{"formula": "BeCdSn₂As₄", "sg": "I4̄", "case": "substitutional sulfur on the arsenic site (S_As), in the growth that favours it most", "xc": "ML-r2SCAN+rVV10 with HSE06 band edges", "remark": "further charges may be stable", "ΔH_f (E_F = E_VBM + E_g/2) [eV]": 1.4}
{"formula": "CaBi2O4", "sg": "C2/m", "case": "interstitial Ca, in the growth that favours it most", "xc": "ML-r2SCAN with HSE06 band edges", "remark": "further charges may be stable", "ΔH_f (E_F = E_VBM + E_g/2) [eV]": 1.4}
{"formula": "Sr2InO3F", "sg": "F-43m", "case": "Sr vacancy, in the growth that favours it most", "xc": "ML-r2SCAN with HSE06 band edges", "remark": "further charges may be stable", "ΔH_f (E_F = E_VBM + E_g/2) [eV]": 2.7}
{"formula": "GeSiS₄", "sg": "I4̄", "case": "sulfur vacancy defect (Vac_S), in the growth that favours it most", "xc": "ML-r2SCAN with HSE06 band edges", "remark": "further charges may be stable", "ΔH_f (E_F = E_VBM + E_g/2) [eV]": 1.4}
{"formula": "CuSe2AsS2", "sg": "I-4m2", "case": "Zn on Cu's site, in the growth that favours it most", "xc": "ML-r2SCAN with HSE06 band edges", "remark": "further charges may be stable", "ΔH_f (E_F = E_VBM + E_g/2) [eV]": 0.6}
{"formula": "CsCdP₃O₉", "sg": "Pnma", "case": "substitutional chlorine on the oxygen site (Cl_O), in the growth that favours it most", "xc": "ML-r2SCAN with HSE06 band edges", "remark": "further charges may be stable", "ΔH_f (E_F = E_VBM + E_g/2) [eV]": 1.4}
{"formula": "Sb2Te2Se", "sg": "R-3m", "case": "Se on Sb's site, in the growth that favours it most", "xc": "ML-r2SCAN+rVV10 with HSE06 band edges", "remark": "further charges may be stable", "ΔH_f (E_F = E_VBM + E_g/2) [eV]": 1.0}
{"formula": "Mo₂NCl₉", "sg": "P2₁/c", "case": "hydrogen interstitial (Hᵢ)", "xc": "an ML model of the study of a defect (r2SCAN+rVV10, against HSE06's band edges, with one trapped carrier's self-interaction removed)", "remark": "further charges may be stable", "formation energy of the defect with the Fermi level at mid-gap, under growth conditions that favour it [eV]": 0.2}
{"formula": "ZrS₂", "sg": "P3̄m1", "case": "substitutional aluminum on the zirconium site (Al_Zr)", "xc": "an ML model of the study of a defect (r2SCAN+rVV10, against HSE06's band edges)", "remark": "further charges may be stable", "formation energy of the defect with the Fermi level at mid-gap, under growth conditions that favour it [eV]": 1.0}
{"formula": "Sr2AgP", "sg": "R-3m", "case": "P on Ag's site, in the growth that favours it most", "xc": "ML-r2SCAN+rVV10 with HSE06 band edges", "remark": "further charges may be stable", "ΔH_f (E_F = E_VBM + E_g/2) [eV]": 0.7}
{"formula": "HgBeS₂", "sg": "Pna2₁", "case": "substitutional sodium on the beryllium site (Na_Be), in the growth that favours it most", "xc": "ML-r2SCAN with HSE06 band edges", "remark": "further charges may be stable", "ΔH_f (E_F = E_VBM + E_g/2) [eV]": 1.0}
{"formula": "Sr9Sn3O2", "sg": "P-3m1", "case": "interstitial Hg", "xc": "an ML model of the study of a defect (r2SCAN, against HSE06's band edges)", "remark": "further charges may be stable", "formation energy of the defect with the Fermi level at mid-gap, under growth conditions that favour it [eV]": 2.0}
{"formula": "Zn₂Sn₂As₃P", "sg": "C2", "case": "substitutional tellurium on the phosphorus site (Te_P), in the growth that favours it most", "xc": "ML-r2SCAN+rVV10 with HSE06 band edges", "remark": "further charges may be stable", "ΔH_f (E_F = E_VBM + E_g/2) [eV]": 0.7}
{"formula": "Mg₃MoN₄", "sg": "P1", "case": "substitutional vanadium on the magnesium site, in the growth that favours it most", "xc": "ML-r2SCAN with HSE06 band edges", "remark": "further charges may be stable", "ΔH_f (E_F = E_VBM + E_g/2) [eV]": 0.8}
{"formula": "MgCd₃Te₄", "sg": "I4̄2m", "case": "substitutional fluorine on the tellurium site (F_Te), in the growth that favours it most", "xc": "ML-r2SCAN+rVV10 with HSE06 band edges", "remark": "further charges may be stable", "ΔH_f (E_F = E_VBM + E_g/2) [eV]": 1.9}
{"formula": "Bi₄Se₃S₃", "sg": "Pmc2₁", "case": "substitutional hydrogen on the selenium site (H_Se), in the growth that favours it most", "xc": "ML-r2SCAN+rVV10 with HSE06 band edges", "remark": "further charges may be stable", "ΔH_f (E_F = E_VBM + E_g/2) [eV]": 0.7}
{"formula": "CdZn4Se4S", "sg": "Imm2", "case": "Pt on Se's site", "xc": "an ML model of the study of a defect (r2SCAN, against HSE06's band edges, with one trapped carrier's self-interaction removed)", "remark": "further charges may be stable", "formation energy of the defect with the Fermi level at mid-gap, under growth conditions that favour it [eV]": 2.2}
{"formula": "CuInSnSe₄", "sg": "I4̄", "case": "hydrogen interstitial (Hᵢ)", "xc": "an ML model of the study of a defect (r2SCAN, against HSE06's band edges)", "remark": "further charges may be stable", "formation energy of the defect with the Fermi level at mid-gap, under growth conditions that favour it [eV]": 1.2}
{"formula": "NASICON-type RbSn₂(PO₄)₃", "case": "substitutional strontium on the rubidium site (Sr_Rb), in the growth that favours it most", "xc": "ML-r2SCAN with HSE06 band edges", "remark": "further charges may be stable", "ΔH_f (E_F = E_VBM + E_g/2) [eV]": -0.1}
{"formula": "Ba₂ScTaO₆", "sg": "Fm3̄m", "case": "substitutional potassium on the barium site (K_Ba), in the growth that favours it most", "xc": "ML-r2SCAN with HSE06 band edges", "remark": "further charges may be stable", "ΔH_f (E_F = E_VBM + E_g/2) [eV]": -0.6}
{"formula": "GaAl7O12", "sg": "R-3", "case": "Ni on Ga's site", "xc": "an ML model of the study of a defect (r2SCAN, against HSE06's band edges)", "remark": "further charges may be stable", "formation energy of the defect with the Fermi level at mid-gap, under growth conditions that favour it [eV]": 0.0}
{"formula": "Mg4TeSe3", "sg": "I-42m", "case": "Ni on Mg's site", "xc": "an ML model of the study of a defect (r2SCAN+rVV10, against HSE06's band edges, with one trapped carrier's self-interaction removed)", "remark": "further charges may be stable", "formation energy of the defect with the Fermi level at mid-gap, under growth conditions that favour it [eV]": 1.0}
{"formula": "Zn5Se4S", "sg": "Imm2", "case": "Li on Zn's site, in the growth that favours it most", "xc": "ML-r2SCAN+rVV10 with HSE06 band edges", "remark": "further charges may be stable", "ΔH_f (E_F = E_VBM + E_g/2) [eV]": -0.1}
{"formula": "SrSb", "sg": "P6̄2m", "case": "substitutional oxygen on the antimony site (O_Sb), in the growth that favours it most", "xc": "ML-r2SCAN+rVV10 with HSE06 band edges", "remark": "further charges may be stable", "ΔH_f (E_F = E_VBM + E_g/2) [eV]": 2.0}
{"formula": "Ga₂AlSb₃", "sg": "I4̄m2", "case": "gallium antisite on the aluminum site (Ga_Al), in the growth that favours it most", "xc": "ML-r2SCAN+rVV10 with HSE06 band edges", "remark": "further charges may be stable", "ΔH_f (E_F = E_VBM + E_g/2) [eV]": 0.0}
{"formula": "Mg₂AlGaRh₂O₈", "sg": "P2₁/m", "case": "substitutional tantalum on the rhodium site (Ta_Rh), in the growth that favours it most", "xc": "ML-r2SCAN with HSE06 band edges", "remark": "further charges may be stable", "ΔH_f (E_F = E_VBM + E_g/2) [eV]": 2.0}
{"formula": "CsSmSiS₄", "sg": "P2₁2₁2₁", "case": "silicon antisite on the sulfur site (Si_S), in the growth that favours it most", "xc": "ML-r2SCAN+rVV10 with HSE06 band edges", "remark": "further charges may be stable", "ΔH_f (E_F = E_VBM + E_g/2) [eV]": 2.8}
{"formula": "MgSi₇N₁₀", "sg": "Pc", "case": "nitrogen antisite on the silicon site (N_Si), in the growth that favours it most", "xc": "ML-r2SCAN with HSE06 band edges", "remark": "further charges may be stable", "ΔH_f (E_F = E_VBM + E_g/2) [eV]": 8.3}
{"formula": "K₂Hg₂CdS₄", "sg": "Pbcn", "case": "potassium vacancy defect (Vac_K), in the growth that favours it most", "xc": "ML-r2SCAN+rVV10 with HSE06 band edges", "remark": "further charges may be stable", "ΔH_f (E_F = E_VBM + E_g/2) [eV]": 0.7}
{"formula": "CaZnTe₂", "sg": "P4̄m2", "case": "substitutional silver on the zinc site (Ag_Zn), in the growth that favours it most", "xc": "ML-r2SCAN+rVV10 with HSE06 band edges", "remark": "further charges may be stable", "ΔH_f (E_F = E_VBM + E_g/2) [eV]": 0.1}
{"formula": "MgMoO4·H2O", "sg": "P-1", "case": "Mn on Mg's site, in the growth that favours it most", "xc": "ML-r2SCAN with HSE06 band edges", "remark": "further charges may be stable", "ΔH_f (E_F = E_VBM + E_g/2) [eV]": -0.1}
{"formula": "CdSiAsP", "sg": "I2₁2₁2₁", "case": "substitutional selenium on the phosphorus site (Se_P), in the growth that favours it most", "xc": "ML-r2SCAN with HSE06 band edges", "remark": "further charges may be stable", "ΔH_f (E_F = E_VBM + E_g/2) [eV]": 0.8}